Provenance: each value below was estimated by a machine-learned model emulating the named method, and none was calculated or measured. Some random noise has been added.

Result for As on B's site next to interstitial Ta in h-BN (P63/mmc), ML-predicted HSE06 level, binding energy (neutral pair from neutral constituents, > 0 is attractive): 2.10 eV.
The pairing energy for neutral pair from neutral constituents (energy cost of separating the pair) obtained with ML-predicted HSE06 for the Fe_Ge-C_Si complex in zinc-blende Si0.5Ge0.5 (atomically ordered alloy) is 0.9 eV.
Next is the Mn–Cu complex (Mn<sub>i</sub>–Cu<sub>C</sub>) in C (Fd-3m, No. 227), where ML-predicted HSE06 puts the E<sub>b</sub> for neutral pair from neutral constituents (positive if bound) at 5.6 eV.
The value we adopt for the ML-predicted r²SCAN relaxed separation energy per unit area of Pd(001) on IrO2(110) (rutile type) with 4.0 atoms of F per square nanometre trapped beneath the film (remark: not checked against measurements) is about 1.47 J/m^2.
ML-predicted HSE06 | the ruthenium–gallium complex ($\mathrm{Ru_{i}}$–$\mathrm{Ga_{Si}}$) in zincblende GeSi (F$\bar{4}$3m, chemically ordered alloy) | binding energy of the complex for neutral defects (energy released on pairing) | about 1.4 eV
ML-predicted r²SCAN predicts the solute segregation energy (energy with the dopant at its preferred interface site less that with it in the semiconductor) for one Ta atom in an interstitial position at the plane of contact between Os and Si(111) (remark: an idealized interface) to be about -2.9 eV.
Density functional theory with ML-predicted r²SCAN puts the bulk-to-interface segregation energy for the CoSi2 (fluorite type)/Ge(001) interface with the As_Ge substitutional defect (remark: an idealized interface) at -1.0 eV.
For reference, the ML-predicted HSE06 interstitial trapping energy (energy before capture minus energy after, neutral charge states throughout) for the defect in diamond-cubic Ge (Fd-3m) made by adding Ni at an interstitial site to a dopant-vacancy complex of composition As2V is about 3.1 eV.
This section concerns a vacancy of Si next to Re on Ge's site in zinc-blende SiGe (F-43m, an ordered alloy), whose binding energy (positive if they attract) (between neutral defects) in ML-predicted HSE06 is 1.86 eV.
With ML-predicted HSE06, the binding energy (positive if they attract) (between neutral defects) for Mg on Sn's site next to interstitial Cu in rutile SnO2 (P42/mnm) is about 3.6 eV.
The predicted best-site segregation energy for Ge substituting for Si in the interfacial region of ZrSi2 (C49)/Si(110) (remark: an idealized interface), using ML-predicted r²SCAN, is -0.34 eV.
The ML-predicted HSE06 value of the total binding energy (neutral cluster relative to all its separate neutral parts, positive if bound) for a cluster of three C substituted next to a vacancy in diamond cubic silicon (No. 227) is 1.71 eV.
Q: What is the ML-predicted HSE06 E_bind for neutral pair from neutral constituents (positive means attraction) for the B-B pair (B_Be–B_Be) in bromellite (BeO)? A: 2.1 eV.
The ML-predicted HSE06 result for the binding energy for neutral pair from neutral constituents (positive means attraction) of Cu<sub>i</sub>-Hf<sub>La</sub> in rhombohedral perovskite LaAlO<sub>3</sub> is about 1.93 eV.
The entry for the S_i defect at the Si(111) face beneath a layer of WC (remark: an idealized interface) records the ML-predicted r²SCAN interfacial dopant segregation energy as about -1.4 eV.
In this work, the film-substrate work of separation (including relaxation, with the impurity remaining on the surface where it is more stable) for Pd(111)/NbN(001) (rock salt type) with C at a dose of 6.2e14 cm^-2 between film and substrate (remark: not checked against measurements) at the ML-predicted r²SCAN level is 2.06 J/m^2.
What does ML-predicted r²SCAN give for the segregation energy per dopant atom of the TaV2/Si(110) heterointerface hosting Te occupying one Si site (remark: an idealized interface)? -1.9 eV.
